Approximate values from a learned model for materials that may not exist (not simulated directly)

ML-r2SCAN meta-GGA gives K3Sc3Ti2Ge4O18 (space group C2/m) an effective mass of holes of 6.3 m0. ML-r2SCAN meta-GGA gives CsF₅Pd (space group No. 74) an effective mass of holes of 2.65 m0. ML-r²SCAN+rVV10 predicts that C₂₆H₃₈N₂ (space group No. 2) has an effective mass of holes of 8.3 m0. ML-r²SCAN+U+rVV10 predicts that Cl₃₃KMoTl₉W₆ (space group No. 194) has an effective mass of holes of 4.6 m0.